Rough figures, taken from calculations and perturbed at random.

The table lists the approximate r²SCAN transition level above valence band (+2/+1) for the F–Ti complex (F_{O}–Ti_{Al}) in alpha-aluminum(III) oxide (R-3c) as 3.36 eV.
The transition level above valence band (-3/-4) that approximate PBE0 assigns to Zn on Al's site next to a vacancy of Al in wurtzite AlN (P63mc) (remark: Zn_Al–v_Al(-4) may not be converged; Zn_Al–v_Al can rearrange into a lower defect) is 3.2 eV.
Our approximate PBE0 estimate of the transition level above valence band (+2/+1) for the Si–vacancy complex (Si_{Al}–V_{N}) in 2H-aluminium nitride is about 3.42 eV.
In approximate HSE, the transition level above valence band (+1/0) associated with C on Si's site next to F on O's site in alpha-quartz SiO2 (P3221) is about 4.8 eV.
If approximate r²SCAN is used for the Mg–Sc complex (Mg_{Si}–Sc_{Si}) in 4H-carborundum, the resulting transition level above valence band (-2/-3) is about 1.83 eV.
With exchange and correlation described by approximate r²SCAN, the transition level above valence band (+3/+2) for the Si–Ti complex (Si_{In}–Ti_{In}) in bixbyite diindium trioxide is about 0.23 eV.
The transition level above valence band (-1/-2) that approximate r²SCAN assigns to a Mg vacancy in periclase (magnesium monoxide) is about 0.9 eV.
With approximate PBE0, the transition level above valence band (+3/+2) for N at the O position in bixbyite diindium trioxide (Ia-3) is about 1.5 eV.
At the approximate HSE level, the transition level above valence band (0/-2) for the O–O complex (O_{i}–O_{i}) in 4H-carborundum is 2.5 eV.
Approximate HSE predicts the transition level above valence band (+2/+1) for the Se–Sn complex (Se_{P}–Sn_{In}) in zinc-blende indium monophosphide to be about 1.4 eV.
What does approximate PBE0 give for the transition level above valence band (+2/+1) of the W–vacancy complex (W_{In}–V_{Ga}) in indium gallium zinc oxide (P2/m, an ordered alloy) (remark: W_In–v_Ga can rearrange into a lower defect)? about 1.21 eV.
With approximate PBE0, the transition level above valence band (-2/-3) for the Hf–Si complex (Hf_{Si}–Si_{N}) in β-trisilicon tetranitride (remark: some electrons of Hf_Si–Si_N(-3) may be the host's own) is about 5.29 eV.
The predicted transition level above valence band (0/-3) for Al on Ti's site next to Mg on Ti's site in anatase TiO2 (I41/amd) (remark: the host may rearrange around Al_Ti–Mg_Ti(0)), using approximate HSE, is about 2.0 eV.
For the Zn–H complex (Zn_{Al}–H_{i}) in α-aluminum(III) oxide (R-3c), we find the approximate HSE transition level above valence band (+2/+1) to be -0.16 eV.
Approximate PBE0 puts the transition level above valence band (+2/0) for Mg on Zn's site next to a vacancy of O in wurtzite ZnO (P63mc) at 2.35 eV.
In the approximate PBE0 description of an O vacancy in wurtzite beryllium monoxide, the transition level above valence band (0/-2) is about 8.63 eV.
When the Hf–Mg complex (Hf_{Ga}–Mg_{Ga}) in β-gallium sesquioxide is treated with approximate HSE, the transition level above valence band (+1/0) is about 0.44 eV.
